Formula; Functional; Density ρ [g/cm^3]
amorphous Ga66Y26Sc8 oxynitride with 21% N; an ML model of a learned potential; 4.58
SrO/La2O3-doped SiO2 glass (14.5 mol% SrO and 3.6 mol% La2O3); an ML model of a learned potential; 2.84
S64Ge16Ga11Se9 glass; an ML model of a learned potential; 2.77
amorphous Sb53Al28Y19 oxynitride with 40% N; an ML model of a learned potential; 4.89
amorphous Si87V13 oxide; an ML model of a learned potential; 2.29
As51Te18Si16Sb15 glass; an ML model of a learned potential; 4.86
Te0.73Ta0.27O1.63N0.33 glass; an ML model of a learned potential; 5.31
S68Ga13Ge12Si7 glass; an ML model of a learned potential; 2.44
Zn0.48Ta0.39Mg0.13O0.86N0.48 glass; an ML model of a learned potential; 5.97
Te40As30Sb17Si13 glass; an ML model of a learned potential; 5.12
amorphous S84Ti16 oxide; an ML model of a learned potential; 3.06
SiO2-La2O3-Ta2O5 glass (22.3 mol% La2O3 and 21.6 mol% Ta2O5, balance SiO2); an ML model of a learned potential; 5.32
S59Ge30Ga11 glass; an ML model of a learned potential; 3.23
SiO2-TiO2-Ta2O5 glass (42.6 mol% TiO2 and 6.4 mol% Ta2O5, balance SiO2); an ML model of a learned potential; 3.41
amorphous Ti56Sr31Si13 oxide; an ML model of a learned potential; 4.13
amorphous Si64Mg20Sc16 oxide; an ML model of a learned potential; 2.56
amorphous Ti60Si24Al16 oxide; an ML model of a learned potential; 3.46
Se57As29Ge8Si6 glass; an ML model of a learned potential; 3.97
amorphous Sb22Ge23S55; an ML model of a learned potential; 3.67
amorphous Ti53Si27Y20 oxide; an ML model of a learned potential; 3.94
amorphous Si10Sb9Te81; an ML model of a learned potential; 5.45
amorphous Si36Se64; an ML model of a learned potential; 3.00
Se79Sb16Mg5 glass; an ML model of a learned potential; 4.60
Ge67As33 glass; an ML model of a learned potential; 4.89
SiO2-SrO-La2O3 glass (25.9 mol% SrO and 3.6 mol% La2O3, balance SiO2); an ML model of a learned potential; 3.17
Se38As37S25 glass; an ML model of a learned potential; 3.73
Al0.43Sc0.28La0.29O1.5 glass; an ML model of a learned potential; 4.38
Si0.82La0.14Ti0.04O1.38N0.37 glass; an ML model of a learned potential; 3.08
MgO-SiO2-Ta2O5 glass (44.4 mol% SiO2 and 5.8 mol% Ta2O5, balance MgO); an ML model of a learned potential; 3.44
Si0.87Ti0.09Mg0.04ON0.64 glass; an ML model of a learned potential; 2.70
Ge54As24Sb11Te11 glass; an ML model of a learned potential; 5.17
amorphous Si96La4 oxide; an ML model of a learned potential; 2.33